Neural-network predictions (not calculations).

Crystal; Symmetry; System; Theory; Migration barrier [eV]
SrZrO3; Pbam; strontium diffusion via vacancies, ion charge: 2, path: the easiest; ML-HSE06 on a learned potential's paths; 3.06
Rb3Cu5O4; P21/c; rubidium diffusion via vacancies, ion charge: 1, path: the easiest; ML-r2SCAN on a learned potential's paths; 0.41
alpha-Zn3(BO3)(PO4); -; zinc diffusion via vacancies, ion charge: 2, path: the easiest; ML-HSE06 on a learned potential's paths; 0.69
BaMoO4; I41/a; barium diffusion via vacancies, ion charge: 2, path: the easiest; ML-r2SCAN on a learned potential's paths; 1.62
Mn2Mo3O8; P63mc; Mn migration by the vacancy mechanism, charge: 2, path: the easiest; ML-HSE06 on a learned potential's paths; 0.97
Li3Cu; Pm-3m; Li migration by the vacancy mechanism, path: the easiest; ML-r2SCAN on a learned potential's paths; 0.12
La3AgSnS7; P63; Ag_i diffusion, ion charge: 1, path: the easiest; ML-r2SCAN on a learned potential's paths; 0.28
K4SrInP3; Ibam; In migration by the interstitial mechanism, charge: 2, path: the easiest; ML-HSE06 on a learned potential's paths; 0.57